Formula; Symmetry; Theory; Distance to the next valence band [eV]
K2Rb2LaYBi2S8; P1; ML-r²SCAN+rVV10; 0.248
monoclinic Sr2ZnCd3SnS7; No. 4; ML-r²SCAN+rVV10; 0.379